iridium diphosphide (IrP2) (space group P21/c, monoclinic); ML-r2SCAN (remark: without LO-TO splitting); highest-frequency Γ mode without LO–TO splitting 530 1/cm
Si7O4N2 (space group P21), (001) surface; ML-r2SCAN; ionisation energy 5.3 eV
Y4InN5 (space group C2/m, monoclinic); ML-r2SCAN; high-frequency dielectric constant ε∞ (r2SCAN) 8
TeH8C13Cl2O4 (space group P1, triclinic); ML-r2SCAN+rVV10; conduction-band effective mass 5 m0
hexagonal CdSe (11-20) with a hexagonal Nb2AlC (10-10) overlayer; ML-r2SCAN+rVV10 (remark: this method failed a lab check); ideal work of separation 1.0 J/m²
Re (0001) on polar orthorhombic hafnia-structured HfO2 (100); ML-r2SCAN+rVV10 with HSE06 band edges; n-type Schottky barrier height 2.1 eV
Ba6Au2Al (space group Fmmm, orthorhombic), (031) facet; ML-RPBE; E_ads(N) from RPBE -0.9 eV
AgAsS (space group Pnma, orthorhombic), (100) facet; ML-r2SCAN+rVV10; ionisation energy 4.8 eV
Mo2B/ZnO (000-1) contact; ML-r2SCAN with HSE06 band edges (remark: this method failed a lab check); n-type Schottky barrier height 0.0 eV
Hf2Se2N2O13 (space group P21/m); ML-r2SCAN+rVV10; directionally averaged lattice thermal conductivity κl at 300 K for a monoisotopic composition (Peierls–Boltzmann equation, r2SCAN) 1.1 W/m-K
TlCuZn2As2S6 (space group I222); ML-HSE06; electronic part of the relative permittivity (εel) 6.7
La6PtSb2 (space group P-62m, hexagonal); ML-r2SCAN+rVV10; heat of formation -1.0 eV/atom